Estimates, from a fitted model

Cd<sub>0.85</sub>Mn<sub>0.15</sub>Se (F-43m) features an ML-estimated fundamental band gap of 2.88 electronvolts.